Surrogate-model predictions

compound, space group, system, functional, result
zinc-blende GaAs, F-43m, F on As's site next to Zr on Ga's site, ML-estimated HSE, E_b (positive if bound) for neutral pair from neutral constituents 1.01 eV
β-Si3N4, P63/m, P on Si's site next to Zr on Si's site, estimated HSE, E_b (positive if bound) for (P(Si)–Zr(Si))′′ from P(Si)′ + Zr(Si)′ 0.77 eV
CuAu-I ordered InGaAs2, P-4m2, "Ag on In's site next to Ag on In's site, an ordered alloy", ML-HSE, E_b (positive if bound) for (Ag(In)–Ag(In))′′ from Ag(In)′ + Ag(In)′ 0.01 eV
monoclinic HfO2, P21/c, Al on Hf's site next to Mn on Hf's site, ML-predicted HSE, E_b (positive if bound) for Fermi level in the middle of the gap 0.06 eV
β-gallium oxide, #12, complex formed by interstitial nitrogen and sulfur substituting for oxygen (Nᵢ–S(O)), ML-HSE, E_b (positive if bound) for Fermi level at the host's own trapped hole's level -1.26 eV
boron nitride, #216, complex formed by tin substituting for boron and hafnium substituting for boron (SnB–HfB), surrogate HSE, E_b (positive if bound) for (Hf(B)–Sn(B))′ from Hf(B)× + Sn(B)′ 1.57 eV
zinc-blende ZnTe, -, complex formed by gallium substituting for zinc and bromine substituting for tellurium (GaZn–BrTe), ML-predicted HSE, E_b (positive if bound) for neutral pair from neutral constituents 1.22 eV
2H-tungsten diselenide, -, complex formed by strontium substituting for tungsten and manganese substituting for tungsten (SrW–MnW), ML-predicted HSE, E_b (positive if bound) for (Mn(W)–Sr(W))× from Mn(W)• + Sr(W)′ 0.83 eV
cuprite cuprous oxide, -, complex formed by tantalum substituting for copper and fluorine substituting for oxygen (TaCu–FO), ML-HSE, E_b (positive if bound) for (F(O)–Ta(Cu))• from F(O)′ + Ta(Cu)•• 1.52 eV
monoclinic zirconia, -, complex formed by tin substituting for zirconium and lanthanum substituting for zirconium (SnZr–LaZr), ML-predicted HSE, E_b (positive if bound) for (La(Zr)–Sn(Zr))′′′ from La(Zr)′ + Sn(Zr)′′ -0.17 eV
bixbyite In2O3, Ia-3, N on O's site next to S on O's site, ML-HSE, E_b (positive if bound) for (N(O)–S(O))• from N(O)• + S(O)× 1.64 eV
cubic diamond (carbon), -, complex formed by a substitutional chlorine dopant and a substitutional aluminum dopant (ClC–AlC), surrogate HSE, E_b (positive if bound) for (Al(C)–Cl(C))′′ from Al(C)′ + Cl(C)′ 1.15 eV
α-Al2O3, R-3c, Ga on Al's site next to La on Al's site, estimated HSE, E_b (positive if bound) for (Ga(Al)–La(Al))• from Ga(Al)× + La(Al)• 0.19 eV
rhombohedral LaAlO3, R-3c, Ga on La's site next to Zn on Al's site, estimated HSE, E_b (positive if bound) for neutral pair from neutral constituents 0.39 eV
cubic yttrium oxide, #206, complex formed by interstitial lithium and interstitial hydrogen (Liᵢ–Hᵢ), ML-predicted HSE, E_b (positive if bound) for (Hᵢ–Liᵢ)× from Hᵢ′ + Liᵢ• 0.47 eV
zinc-blende GeSi, -, "complex formed by interstitial germanium and sulfur substituting for silicon (Geᵢ–S(Si)), ordered alloy", ML-predicted HSE, E_b (positive if bound) for (S(Si)–Geᵢ)•• from S(Si)• + Geᵢ• 0.81 eV
A-lanthanum oxide, -, complex formed by interstitial oxygen and interstitial nickel (Oᵢ–Niᵢ), estimated HSE, E_b (positive if bound) for Fermi level in the middle of the gap 0.77 eV
2H-molybdenum disulfide, -, complex formed by interstitial lithium and oxygen substituting for sulfur (Liᵢ–O(S)), ML-predicted HSE, E_b (positive if bound) for neutral pair from neutral constituents 0.09 eV
wurtzite zinc oxide, -, complex formed by sodium substituting for zinc and cadmium substituting for zinc (NaZn–CdZn), ML-HSE, E_b (positive if bound) for neutral pair from neutral constituents 0.87 eV
zinc-blende indium phosphide, #216, complex formed by interstitial hydrogen and sodium substituting for indium (Hᵢ–Na(In)), ML-predicted HSE, E_b (positive if bound) for (Na(In)–Hᵢ)× from Na(In)′ + Hᵢ• 1.08 eV
B3 aluminum arsenide, -, complex formed by tin substituting for aluminum and oxygen substituting for arsenic (SnAl–OAs), estimated HSE, E_b (positive if bound) for Fermi level at the conduction band minimum 1.33 eV
diamond-cubic Ge, Fd-3m, Mg on Ge's site next to interstitial O, ML-HSE, E_b (positive if bound) for (Mg(Ge)–Oᵢ)× from Mg(Ge)′′ + Oᵢ× + 2 h⁺ 0.51 eV
HfZrO4, Pc, "Al on Hf's site next to Ca on Hf's site, an ordered alloy", estimated HSE, E_b (positive if bound) for Fermi level in the middle of the gap -0.06 eV
rutile germanium dioxide, #136, complex formed by interstitial copper and nitrogen substituting for oxygen (Cuᵢ–N(O)), ML-predicted HSE, E_b (positive if bound) for (N(O)–Cuᵢ)•• from N(O)× + Cuᵢ•• 0.43 eV
IGZO, #10, "complex formed by magnesium substituting for zinc and cadmium substituting for gallium (MgZn–CdGa), ordered alloy", surrogate HSE, E_b (positive if bound) for (Cd(Ga)–Mg(Zn))× from Cd(Ga)× + Mg(Zn)× 0.03 eV
wurtzite gallium nitride, -, complex formed by interstitial nitrogen and scandium substituting for gallium (Nᵢ–Sc(Ga)), estimated HSE, E_b (positive if bound) for neutral pair from neutral constituents 0.52 eV
wurtzite aluminum nitride, #186, complex formed by interstitial vanadium and iron substituting for aluminum, estimated HSE, E_b (positive if bound) for (Fe(Al)–vanadiumᵢ)× from Fe(Al)′ + vanadiumᵢ• 1.66 eV
hafnium silicate, #141, complex formed by tungsten substituting for hafnium and titanium substituting for silicon (WHf–TiSi), ML-predicted HSE, E_b (positive if bound) for neutral pair from neutral constituents 0.34 eV
magnesium oxide, #225, complex formed by interstitial iron and interstitial fluorine (Feᵢ–Fᵢ), ML-estimated HSE, E_b (positive if bound) for (Fᵢ–Feᵢ)× from Fᵢ′ + Feᵢ• 0.76 eV
α-tin monoxide, -, complex formed by interstitial nitrogen and carbon substituting for oxygen (Nᵢ–C(O)), surrogate HSE, E_b (positive if bound) for (C(O)–Nᵢ)• from C(O)× + Nᵢ• 1.46 eV
diamond cubic Si, Fd-3m, interstitial Co next to interstitial Co, ML-HSE, E_b (positive if bound) for (Coᵢ–Coᵢ)•• from Coᵢ• + Coᵢ• -0.26 eV
zinc-blende gallium phosphide, -, complex formed by oxygen substituting for phosphorus and beryllium substituting for gallium (OP–BeGa), ML-HSE, E_b (positive if bound) for neutral pair from neutral constituents 2.29 eV